- TiN(001) bonded to Sr-terminated cubic perovskite-structured SrMoO3(001): ML-r2SCAN+rVV10 (remark: this method failed a lab check) interfacial work of separation 0.92 J m⁻²
- W(110) on CuAlO2(01−12) (delafossite structure): ML-r2SCAN+rVV10 (remark: this method failed a lab check) interfacial work of separation 2.05 J m⁻²
- In(101) bonded to cubic perovskite-structured SrVO3(110): ML-r2SCAN+rVV10 (remark: this method failed a lab check) interfacial work of separation 0.62 J m⁻²
- Sn(100) bonded to BaO-terminated cubic perovskite-structured BaTiO3(001): ML-r2SCAN+rVV10 (remark: this method failed a lab check) interfacial work of separation 0.49 J m⁻²
- NiAl(110) bonded to tugarinovite-structured MoO2(100): ML-r2SCAN+rVV10 (remark: this method failed a lab check) interfacial work of separation 1.62 J m⁻²
- K(110) bonded to lithiophosphate-structured Li3PO4(010): ML-r2SCAN+rVV10 (remark: this method failed a lab check) interfacial work of separation 0.19 J m⁻²
- Re(0001) bonded to Mo-terminated rhombohedral MoB2-structured MoB2(0001): ML-r2SCAN+rVV10 (remark: this method failed a lab check) interfacial work of separation 5.64 J m⁻²
- Rh(111) bonded to fluorite-structured SrF2(110): ML-r2SCAN+rVV10 (remark: this method failed a lab check) interfacial work of separation 0.56 J m⁻²
- CuPd(110) bonded to Sc-terminated aluminium diboride-structured ScB2(0001): ML-r2SCAN+rVV10 (remark: this method failed a lab check) interfacial work of separation 4.19 J m⁻²
- Al(111) bonded to β-YF3-structured YF3(001): ML-r2SCAN+rVV10 (remark: this method failed a lab check) interfacial work of separation 0.56 J m⁻²
- Re(0001) on NiSi2(111) (fluorite structure): ML-r2SCAN+rVV10 (remark: this method failed a lab check) interfacial work of separation 3.75 J m⁻²
- NiAl(110) bonded to Pt-terminated delafossite-structured PtCoO2(0001): ML-r2SCAN+rVV10 (remark: this method failed a lab check) interfacial work of separation 5.45 J m⁻²
- Al3Sc(111) bonded to Sr-terminated orthorhombic perovskite-structured SrZrO3(101): ML-r2SCAN+rVV10 (remark: this method failed a lab check) interfacial work of separation 1.12 J m⁻²
- Os(0001) bonded to scheelite-structured LiYF4(112): ML-r2SCAN+rVV10 (remark: this method failed a lab check) interfacial work of separation 0.59 J m⁻²
- Ag(001) bonded to B-type pentoxide-structured Nb2O5(110): ML-r2SCAN+rVV10 (remark: this method failed a lab check) interfacial work of separation 0.77 J m⁻²
- Nb(110) bonded to wolframite-structured MgWO4(−111): ML-r2SCAN+rVV10 (remark: this method failed a lab check) interfacial work of separation 2.08 J m⁻²
- Mo(110) on B-ended AlB2(10−14) (aluminium diboride structure): ML-r2SCAN+rVV10 (remark: this method failed a lab check) interfacial work of separation 4.21 J m⁻²
- CoAl(110) bonded to X2 oxyorthosilicate-structured Y2SiO5(−111): ML-r2SCAN+rVV10 (remark: this method failed a lab check) interfacial work of separation 1.19 J m⁻²
- CuZn(110) bonded to ThH2-structured Pt2Si(100): ML-r2SCAN+rVV10 (remark: this method failed a lab check) interfacial work of separation 3.01 J m⁻²
- Al(001) bonded to rutile-structured MgF2(110): ML-r2SCAN+rVV10 (remark: this method failed a lab check) interfacial work of separation 0.42 J m⁻²
- Nb(110) bonded to CrB-structured TaB(111): ML-r2SCAN+rVV10 (remark: this method failed a lab check) interfacial work of separation 4.82 J m⁻²
- Cr(110) bonded to anti-anatase-structured Mo2N(001): ML-r2SCAN+rVV10 (remark: this method failed a lab check) interfacial work of separation 3.82 J m⁻²
- Ag(001) bonded to MnP-structured PtSi(210): ML-r2SCAN+rVV10 (remark: this method failed a lab check) interfacial work of separation 2.10 J m⁻²
- Sr(111) bonded to CrB-structured VB(111): ML-r2SCAN+rVV10 (remark: this method failed a lab check) interfacial work of separation 2.09 J m⁻²
- Pb(001) bonded to rutile-structured SnO2(110): ML-r2SCAN+rVV10 (remark: this method failed a lab check) interfacial work of separation 1.05 J m⁻²
- Ti(0001) bonded to TiO2-terminated cubic perovskite-structured SrTiO3(001): ML-r2SCAN+rVV10 (remark: this method failed a lab check) interfacial work of separation 3.22 J m⁻²
- K(110) bonded to orthorhombic perovskite-structured NaTaO3(120): ML-r2SCAN+rVV10 (remark: this method failed a lab check) interfacial work of separation 0.62 J m⁻²
- Pd(111) bonded to Ca-terminated orthorhombic perovskite-structured CaTiO3(010): ML-r2SCAN+rVV10 (remark: this method failed a lab check) interfacial work of separation 1.15 J m⁻²
- Rh(111) bonded to C40-structured TaSi2(0001): ML-r2SCAN+rVV10 (remark: this method failed a lab check) interfacial work of separation 5.59 J m⁻²
- Al3Sc(111) bonded to B-type pentoxide-structured Ta2O5(110): ML-r2SCAN+rVV10 (remark: this method failed a lab check) interfacial work of separation 1.23 J m⁻²
- Ti(0001) bonded to β-YF3-structured YF3(010): ML-r2SCAN+rVV10 (remark: this method failed a lab check) interfacial work of separation 0.98 J m⁻²
- Na(110) bonded to orthorhombic perovskite-structured LaScO3(010): ML-r2SCAN+rVV10 (remark: this method failed a lab check) interfacial work of separation 1.36 J m⁻²